Surrogate-model predictions

Calculations on rhombohedral Ba$_3$V$_2$O$_8$(0001)/monoclinic ScTaO$_4$(110) with estimated r²SCAN+rVV10 yield a work of separation of 0.97 J/m².
With estimated r²SCAN+rVV10, we obtain for cubic BaMoO$_3$(110)/tetragonal Sn(110) a work of separation of 0.95 J/m².
With estimated r²SCAN+rVV10, we obtain for Pm-3m HfRu(110) on Pnnm PtGe2(101) a work of separation of 3.44 J/m².
Calculations on orthorhombic FeB(110)/cubic Ta(110) with estimated r²SCAN+rVV10 yield a work of separation of 4.27 J/m².
Calculations on P-6m2 MoP(10-11) on Cmcm NaAlF4(010) with estimated r²SCAN+rVV10 (remark: this method failed a lab check: work of separation) yield a work of separation of 0.35 J/m².
Calculations on cubic Ac(111)/trigonal MgO$_2$H$_2$(0001) with estimated r²SCAN+rVV10 (remark: this method failed a lab check: work of separation) yield a work of separation of 0.4 J/m².
With estimated r²SCAN+rVV10, we obtain for cubic NbRh$_3$(100)/cubic MgCu$_2$(100) a work of separation of 3.64 J/m².
With estimated r²SCAN+rVV10, we obtain for cubic YIr$_2$(110)/cubic K$_2$S(110) (remark: this method failed a lab check: work of separation) a work of separation of 1.33 J/m².
With estimated r²SCAN+rVV10, we obtain for hexagonal Sm(0001)/cubic TmAu(111) a work of separation of 2.33 J/m².
Calculations on cubic YRh$_2$(110)/orthorhombic Rb$_2$PtS$_2$(001) with estimated r²SCAN+rVV10 (remark: this method failed a lab check: work of separation) yield a work of separation of 1.23 J/m².
With estimated r²SCAN+rVV10, we obtain for P4/mmm MnAl(001) on P42/mnm TiO2(101) (remark: this method failed a lab check: work of separation) a work of separation of 1.98 J/m².
Calculations on tetragonal TiAl(110)/orthorhombic TaNi$_3$(001) with estimated r²SCAN+rVV10 yield a work of separation of 4.07 J/m².